Estimated by a model fitted to DFT

According to ML-HSE06, a Li dopant on a Ga site next to an interstitial Cl atom in β-gallium sesquioxide (C2/m, #12) has a binding energy (positive if they attract) (Li_Ga(+1) + Cl_i(+1) → Li_Ga–Cl_i(+2)) of 1.33 eV.
At the ML-estimated HSE06 level, a Mn dopant on an Al site next to the N self-interstitial in wurtzite aluminium nitride shows a binding energy (positive if they attract) (Mn_Al(0) + N_i(0) → Mn_Al–N_i(0)) of 1.7 eV.
According to estimated HSE06, In on C's site next to interstitial Cu in C (Fd-3m) has a binding energy (positive if they attract) (In_C(0) + Cu_i(+1) → In_C–Cu_i(+1)) of 1.08 eV.
At the ML-HSE06 level, an Ag dopant on a Zn site next to a Sb dopant on a Zn site in wurtzite zinc monoxide shows a binding energy (positive if they attract) (Fermi level at the conduction band's bottom) of 0.68 eV.
At the surrogate HSE06 level, Al on Ge's site next to Na on Ge's site in rutile GeO2 (P42/mnm) shows a binding energy (positive if they attract) (Al_Ge(-1) + Na_Ge(-3) → Al_Ge–Na_Ge(-4)) of -1.18 eV.
At the surrogate HSE06 level, a Nb dopant on a Zr site next to an interstitial Mn atom in m-zirconium(IV) oxide shows a binding energy (positive if they attract) (Nb_Zr(+1) + Mn_i(+2) → Nb_Zr–Mn_i(+3)) of -0.21 eV.
According to surrogate HSE06, an interstitial Li atom next to an interstitial Na atom in alpha-quartz silicon(IV) oxide (P3221, #154) has a binding energy (positive if they attract) (Li_i(+1) + Na_i(+1) → Li_i–Na_i(+2)) of -1.1 eV.
According to ML-estimated HSE06, an O dopant on a N site next to a Te dopant on a N site in wurtzite gallium mononitride (P63mc, #186) has a binding energy (positive if they attract) (O_N(+1) + Te_N(+1) + 2 e⁻ → O_N–Te_N(0)) of -0.11 eV.
At the ML-predicted HSE06 level, a P dopant on a C site next to an interstitial Cr atom in 4H-carborundum shows a binding energy (positive if they attract) (Fermi level at mid-gap) of -0.42 eV.
According to ML-predicted HSE06, an Ag dopant on a Sn site next to a Sn vacancy in tetragonal rutile tin(IV) oxide has a binding energy (positive if they attract) (Ag_Sn(-2) + v_Sn(0) → Ag_Sn–v_Sn(-2)) of 1.58 eV.
According to surrogate HSE06, F on As's site next to Fe on Al's site in zinc-blende AlAs (F-43m) has a binding energy (positive if they attract) (F_As(+1) + Fe_Al(-1) → F_As–Fe_Al(0)) of 1.1 eV.
According to ML-predicted HSE06, a B dopant on an In site next to an interstitial Cr atom in bixbyite diindium trioxide (Ia-3, #206) has a binding energy (positive if they attract) (between neutral defects) of 1.1 eV.
At the ML-estimated HSE06 level, Mn on Y's site next to interstitial Be in cubic Y2O3 (Ia-3) shows a binding energy (positive if they attract) (Mn_Y(-1) + Be_i(0) → Mn_Y–Be_i(-1)) of 0.71 eV.
According to ML-HSE06, a F dopant on an O site next to an interstitial C atom in zircon-type ZrSiO4 has a binding energy (positive if they attract) (F_O(+1) + C_i(0) → F_O–C_i(+1)) of 0.68 eV.
According to ML-estimated HSE06, interstitial Cl next to interstitial F in rutile TiO2 (P42/mnm) has a binding energy (positive if they attract) (Fermi level at mid-gap) of 0.33 eV.
According to estimated HSE06, a N vacancy next to an interstitial Li atom in cubic boron nitride has a binding energy (positive if they attract) (between neutral defects) of 4.76 eV.
According to ML-predicted HSE06, a Cd dopant on a Hf site next to an interstitial N atom in monoclinic hafnium(IV) oxide (P21/c, #14) has a binding energy (positive if they attract) (Cd_Hf(-2) + N_i(+2) → Cd_Hf–N_i(0)) of 1.83 eV.
According to ML-HSE06, B on Si's site next to interstitial Li in diamond cubic Si (Fd-3m) has a binding energy (positive if they attract) (B_Si(-1) + Li_i(+1) → B_Si–Li_i(0)) of 0.34 eV.
At the ML-HSE06 level, Hf on Zr's site next to Sb on Zr's site in HfZrO4 (Pc) (an ordered alloy) shows a binding energy (positive if they attract) (Hf_Zr(0) + Sb_Zr(-1) → Hf_Zr–Sb_Zr(-1)) of 0.1 eV.
At the estimated HSE06 level, an interstitial Cu atom next to an interstitial Cu atom in α-aluminum(III) oxide shows a binding energy (positive if they attract) (Cu_i(-1) + Cu_i(-1) → Cu_i–Cu_i(-2)) of 0.74 eV.
At the estimated HSE06 level, a Mg dopant on a Si site next to O on the N site in sinoite (disilicon dinitride oxide) shows a binding energy (positive if they attract) (Mg_Si(-1) + O_N(+1) → Mg_Si–O_N(0)) of 2.19 eV.
According to ML-estimated HSE06, an In dopant on a La site next to a Ni dopant on an Al site in rhombohedral perovskite lanthanum aluminium oxide has a binding energy (positive if they attract) (between neutral defects) of 0.2 eV.
According to ML-HSE06, a F dopant on an O site next to an interstitial Mn atom in cubic ceric oxide has a binding energy (positive if they attract) (F_O(+1) + Mn_i(+4) → F_O–Mn_i(+5)) of -0.39 eV.
At the ML-HSE06 level, a Ca dopant on a Ge site next to a Ge vacancy in zinc-blende SiGe (ordered alloy structure) shows a binding energy (positive if they attract) (Fermi level at mid-gap) of 1.6 eV.
According to surrogate HSE06, Ca on La's site next to Ge on La's site in hexagonal La2O3 (P-3m1) has a binding energy (positive if they attract) (Ca_La(-1) + Ge_La(-1) → Ca_La–Ge_La(-2)) of 0.05 eV.
At the ML-HSE06 level, a Sc dopant on a Si site next to an Y dopant on a Si site in β-trisilicon tetranitride (P63/m, #176) shows a binding energy (positive if they attract) (Sc_Si(0) + Y_Si(+1) → Sc_Si–Y_Si(+1)) of 0.56 eV.
At the surrogate HSE06 level, a Sc dopant on a Mg site next to a Se dopant on an O site in magnesium monoxide (Fm-3m, #225) shows a binding energy (positive if they attract) (Fermi level at the conduction band's bottom) of 0.5 eV.
At the ML-predicted HSE06 level, an Y dopant on a Ga site next to an interstitial Ni atom in cubic gallium monoarsenide shows a binding energy (positive if they attract) (between neutral defects) of 0.16 eV.
At the ML-HSE06 level, a Mg dopant on a Si site next to an Y dopant on a Si site in hafnon (hafnium(IV) silicate) shows a binding energy (positive if they attract) (Mg_Si(0) + Y_Si(-1) → Mg_Si–Y_Si(-1)) of 0.75 eV.
According to ML-predicted HSE06, C on In's site next to Li on In's site in CuAu-I ordered InGaAs2 (P-4m2) (an ordered alloy) has a binding energy (positive if they attract) (Fermi level at the valence band's top) of 0.55 eV.
At the estimated HSE06 level, a Sb dopant on a W site next to a Zn dopant on a W site in 2H-tungsten(IV) selenide shows a binding energy (positive if they attract) (Sb_W(-1) + Zn_W(0) → Sb_W–Zn_W(-1)) of 0.24 eV.
At the surrogate HSE06 level, an As dopant on a Zn site next to a Ba dopant on a Zn site in sphalerite zinc monoselenide shows a binding energy (positive if they attract) (between neutral defects) of 0.3 eV.